README: all listed values are machine-learned estimates of what the stated method would give and should not be cited as calculations or measurements. Some random noise has been added.

Turning to the Si-on-Ge substitution at an interface site in the Hf2Si (CuAl2 type)/Ge(100) stack (remark: an idealized interface), the ML-estimated r²SCAN interfacial segregation energy amounts to -0.4 eV.
If ML-estimated r²SCAN is used for an interstitial H atom at an interface site in the Ta2B (relaxed from COD 1511330)/Si(111) stack (remark: an idealized interface), the resulting minimum segregation energy (interface minus semiconductor interior, at the most favourable site) is -0.6 eV.
If you need the segregation energy (best interface site versus semiconductor bulk, negative values favour pile-up) for an interface between NiGe (MnP type) and SiGe(100) containing Be on a host lattice site (remark: an idealized interface), ML-estimated r²SCAN gives about -0.5 eV.
We report the ML-estimated r²SCAN best-site segregation energy (interface minus semiconductor interior) for Gd on Si(100) with one Zn atom in place of a host Si atom at the interface (remark: an idealized interface) as -1.9 eV.
For one Bi atom in place of a host Si atom at the boundary between Si(100) and a film of Li (bcc) (remark: an idealized interface), the ML-estimated r²SCAN solute segregation energy (energy with the dopant at its preferred interface site less that with it in the semiconductor) is about -0.90 eV.
[ML-estimated r²SCAN] The interface segregation energy (lowest-energy interface site minus semiconductor bulk site) for Mg occupying one Ge site located at the Ge(111)/MoSi2 (MoSi2 type) boundary (remark: an idealized interface) is -1.3 eV.
Checked the ML-estimated r²SCAN interfacial segregation energy (energy at the preferred interface site, taking the semiconductor interior as zero) for one S atom in an interstitial position at the buried interface of NiGa-covered SiGe(100) (remark: an idealized interface) and got -2.0 eV.
ML-estimated r²SCAN predicts the interfacial segregation energy for Si substituting for Ge at the Ge(111) face beneath a layer of Gd3Si5 (remark: an idealized interface) to be about -0.2 eV.
Question: For the Zr_i defect at the boundary between Si(111) and a film of Ni3Ge (Cu3Au type) (remark: an idealized interface), what is the segregation energy per atom (most stable interface position minus a position inside the semiconductor) in ML-estimated r²SCAN? Answer: -2.1 eV.
According to ML-estimated r²SCAN, the best-site segregation energy for Ru at an interstitial site placed at the Rh2Si (Co2Si type)-on-Si(111) interface (remark: an idealized interface) equals -2.1 eV.
